Estimates, from a fitted model

Columns: ML-estimated forbidden gap [electronvolts]; ML-estimated thermal conductivity [W/(m K)]; ML-estimated volume per atom [Å^3]
Rb2SbBr5: 2.4 0.379 37
Co3Cu2(ClO2)2: 1.7 5.4 13.3
KLaSnO4: 4.5 2.91 15.3
SrB3.8Er0.2O7: 7.3 3.49 10.4
Y0.97Sb0.03Be2B5S11: 3.0 3.56 17.9
Ga3Ge3PrS6Te3: 1.6 0.84 26
Nd0.4Y0.6CoO3: 1.2 3.65 10.6
PbSbO2I0.25Cl0.75: 2.7 0.72 20
NaInS0.19Se1.81: 2.5 0.95 24
Na3Dy0.97Tb0.03V2O8: 3.5 2.54 14.0
C0.8N0.2: 3.2 63 10.0
B13H6O12: 6.3 6.4 13.0
CdS0.76Se0.24 (space group P6_3mc, hexagonal): 2.2 5.9 26
Ba0.8F2Sr0.2: 10.2 3.14 18.9
YbCuPbS3: 1.4 1.06 21
Sn2SbPb2Se2I7: 1.5 0.331 37
Cs3Pr0.02Tb0.98Br6: 5.2 0.476 43
CoBr3: 1.8 1.28 26
CuPbS0.85SbSe2.15: 1.0 0.51 25
Rb6Ca12Al5N9O9: 3.2 2.04 15.9
Nd(BiSe2)3: 0.46 0.66 28
Ce0.92Nd0.08N: 1.0 6.0 16.3
KYCdSe3: 2.6 1.28 28
Gd2Cl6O19: 6.6 1.96 14.4